Estimates for ideal, clean interfaces

Mo2C(010) [Pbcn]/YGe(010) [Cmcm] junction by ML-predicted r2SCAN+rVV10 -> ideal work of separation 3.1 J m-2
CoAl(110) on MoN(10−11) (δ-MoN structure) by ML-predicted r2SCAN+rVV10 (remark: this method has passed no lab check, and failed one on pairs that react) -> ideal work of separation 3.8 J m-2
SrSn(001) [Cmcm]/RbO(001) [Immm] junction by ML-predicted r2SCAN+rVV10 (remark: this method failed a lab check: work of separation) -> ideal work of separation 0.3 J m-2
HfH2(112) [I4/mmm]/WN(0001) [P-6m2] junction by ML-predicted r2SCAN+rVV10 -> ideal work of separation 4.3 J m-2
Ni3B(001) [Pnma]/Rb2Se3(110) [Cmc21] junction by ML-predicted r2SCAN+rVV10 (remark: this method failed a lab check: work of separation) -> ideal work of separation 1.3 J m-2
CaMg2N2(10-11) [P-3m1]/CdSiAs2(110) [I-42d] junction by ML-predicted r2SCAN+rVV10 -> ideal work of separation 0.7 J m-2
P-3m1 PtTe2(0001) on Pnma YF3(101) by ML-predicted r2SCAN+rVV10 (remark: this method failed a lab check: work of separation) -> ideal work of separation 0.3 J m-2
Fm-3m CoSi2(110) on Fd-3m LiGa(111) by ML-predicted r2SCAN+rVV10 -> ideal work of separation 1.6 J m-2
Nb2B3(010) [Cmcm]/ScPt(110) [Pm-3m] junction by ML-predicted r2SCAN+rVV10 -> ideal work of separation 3.4 J m-2
BaHCl(001) [P4/nmm]/Zr3GeO8(001) [I-42m] junction by ML-predicted r2SCAN+rVV10 -> ideal work of separation 0.4 J m-2
HfMo2(110) [Fd-3m]/ZrSi2(001) [Cmcm] junction by ML-predicted r2SCAN+rVV10 -> ideal work of separation 4.3 J m-2
LaBi(100) [Fm-3m]/TiS3(001) [P21/m] junction by ML-predicted r2SCAN+rVV10 (remark: this method failed a lab check: work of separation) -> ideal work of separation 0.8 J m-2
BeSe(110) [F-43m]/InNbO4(010) [P2/c] junction by ML-predicted r2SCAN+rVV10 -> ideal work of separation 1.2 J m-2
YAg(110) [Pm-3m]/Lu(0001) [P63/mmc] junction by ML-predicted r2SCAN+rVV10 -> ideal work of separation 2.3 J m-2
Pmmn Cu3Sn(001) on I41md TaP(001) by ML-predicted r2SCAN+rVV10 -> ideal work of separation 3.4 J m-2
ZrTe3(001) [P21/m]/PbF2(110) [Fm-3m] junction by ML-predicted r2SCAN+rVV10 (remark: this method failed a lab check: work of separation) -> ideal work of separation 0.3 J m-2
MoSi2(101) [I4/mmm]/Ta(111) [Im-3m] junction by ML-predicted r2SCAN+rVV10 -> ideal work of separation 5.1 J m-2
CuAl2(211) [I4/mcm]/TbTe(100) [Fm-3m] junction by ML-predicted r2SCAN+rVV10 -> ideal work of separation 1.2 J m-2
AgCl(110) [Fm-3m]/PbTiO3(100) [P4mm] junction by ML-predicted r2SCAN+rVV10 -> ideal work of separation 0.9 J m-2
Ti2O3(0001) [R-3c]/GdAlO3(110) [Pnma] junction by ML-predicted r2SCAN+rVV10 (remark: this method failed a lab check: work of separation) -> ideal work of separation 2.5 J m-2
NdPt2(110) [Fd-3m]/NdScO3(100) [Pnma] junction by ML-predicted r2SCAN+rVV10 (remark: this method failed a lab check: work of separation) -> ideal work of separation 1.8 J m-2
NbN(10-10) [P-6m2]/HoTl(100) [Pm-3m] junction by ML-predicted r2SCAN+rVV10 -> ideal work of separation 3.2 J m-2
P-31m CdAs2O6(10-11) on C2/c Y2GeO5(20-1) by ML-predicted r2SCAN+rVV10 -> ideal work of separation 1.4 J m-2
VTc(110) [Pm-3m]/Al(110) [Fm-3m] junction by ML-predicted r2SCAN+rVV10 -> ideal work of separation 3.8 J m-2
YGa2(10-11) [P6/mmm]/Ga2Te5(101) [I4/m] junction by ML-predicted r2SCAN+rVV10 (remark: this method failed a lab check: work of separation) -> ideal work of separation 1.2 J m-2
Fm-3m HgF2(111) on C2/m Y2Si2O7(110) by ML-predicted r2SCAN+rVV10 -> ideal work of separation 1.5 J m-2
Fm-3m LuS(100) on P-421c Pd4S(110) by ML-predicted r2SCAN+rVV10 -> ideal work of separation 3.2 J m-2
Zn(0001) [P63/mmc]/TbHg(111) [Pm-3m] junction by ML-predicted r2SCAN+rVV10 -> ideal work of separation 1.9 J m-2
Im-3m Nb(100) on P6/mmm NdGa2(10-12) by ML-predicted r2SCAN+rVV10 -> ideal work of separation 3 J m-2
Mo3Ge(100) [Pm-3n]/MgI2(0001) [P-3m1] junction by ML-predicted r2SCAN+rVV10 (remark: this method failed a lab check: work of separation) -> ideal work of separation 0.6 J m-2
NbN(100) [Fm-3m]/ZrTe(10-11) [P-6m2] junction by ML-predicted r2SCAN+rVV10 -> ideal work of separation 2 J m-2
I-42m Cu2CdGeSe4(001) on Pnma PrScO3(101) by ML-predicted r2SCAN+rVV10 -> ideal work of separation 1.1 J m-2